Machine-learning estimates for materials that may not exist (not calculations):

Q: What does ML-r2SCAN and r2SCAN+rVV10 give for GeCoS3 [P21/c]?
A: The electronic permittivity is 6.90.

Q: What does ML-r2SCAN with HSE06 band edges give for α-Ga2O3(0001) covered by ZrNi3 (remark: this method failed a lab check)?
A: The electron barrier is 0.32 eV.